Formula  Symmetry  System  Method  Remark  Result
Ba5 Ga1 In2 La1 Mg3  Cm  -  ML-r2SCAN  -  K_0 22 GPa
amorphous Si86P14 oxynitride with 18% N  -  -  ML-r2SCAN with HSE06's shift  a learned potential made the glass; this method failed a lab check  estimated optical band gap E_g from the Tauc plot 6.0 eV
Cu2 Hg1 K12 Se15 Si4 Te1  P1  -  ML-r2SCAN+rVV10  -  formation energy -1.0 eV per atom
Pb (001) on top of Ca-ended CaSnO3 (010)  -  -  ML-r2SCAN+rVV10 with HSE06 band edges  -  Schottky barrier height for electrons 0.8 eV
O12 P3 Rb1 Ti2  P213  -  ML-r2SCAN  -  effective mass of holes 8 m_e
Pb2TiGeO6  R3m  -  ML-r2SCAN  -  ion-clamped dielectric constant (r²SCAN) 6.3
Ca2 O3 V1  P-3m1  -  ML-r2SCAN+U  -  electron effective mass 1.3 m_e
As1 Na1 O4 Sr1  C2  -  ML-r2SCAN  -  K_0 64 GPa
HgAsFO3 in bilayer form  -  -  ML-r2SCAN+rVV10  this method failed a lab check  interfacial work of separation 0.42 J m⁻²
As2 C1 Si1 W2  P-4m2  -  ML-r2SCAN  -  formation energy 0.0 eV per atom
LaOCl (001)/LaScO3 (100) heterojunction  -  -  ML-r2SCAN+rVV10 with HSE06 band edges  -  VBO (LaOCl relative to LaScO3) -0.5 eV
amorphous Si45N18H20Ta17 at 1.993 g/cm³  -  -  ML-r2SCAN+rVV10  a learned potential made the glass  formation energy per atom -0.3 eV per atom
RhBi2/BAs (001) contact  -  -  ML-r2SCAN with HSE06 band edges  this method failed a lab check  Schottky barrier height for electrons 1.4 eV
C18H14N2O4Cr  C2/c  -  ML-r2SCAN+rVV10  -  shear modulus of elasticity 5 GPa
tetragonal thallous perrhenate  -  -  ML-r2SCAN  -  static dielectric constant κ 12
Hf2Pd on O-terminated diamond(111)  -  -  ML-r2SCAN  -  interfacial energy γ -6.6 J m⁻²
Pd1 Rh2 Si3  P-62m  -  ML-r2SCAN  -  estimated band gap 0.0 eV
LaMnAl  P4/nmm  -  ML-r2SCAN  without LO-TO splitting  highest phonon wavenumber at q = 0 (without LO–TO splitting) 264 cm^-1
Pd (111) on top of SnO (001)  -  -  ML-r2SCAN+rVV10 with HSE06 band edges  -  Schottky barrier height for electrons -0.1 eV
Ca1 Si1 Zn1  P63/mmc  (10-12) slab  ML-r2SCAN  -  workfunction 3.7 eV
Al5 Co2 Zr3  P4/mbm  -  ML-r2SCAN  -  estimated band gap 0.0 eV
WS2 (0001) on top of Cs2PtCl6 (111)  -  -  ML-r2SCAN+rVV10  this method failed a lab check  separation work 0.2 J m⁻²
InAlAs (37.5% In)/InAsP (56.25% P) heterostructure, coherently strained to (001)-oriented InP  -  -  ML-HSE06 with spin–orbit coupling  this method failed a lab check  CBO (InAs0.4375P0.5625 relative to In0.375Al0.625As) -0.6 eV
K1 Pt2 S3  R-3m  -  an ML model of a calculation of effective masses (r2SCAN on HSE06+D3's structure, without spin-orbit coupling)  -  mean hole effective mass m_h* 2.0 m_e